Surrogate-model predictions

When CrB-type TaB(010)/cubic BAs(100) is calculated with ML-r2SCAN+rVV10 (remark: this method failed a lab check: work of separation), the work of separation is 4.37 J/m².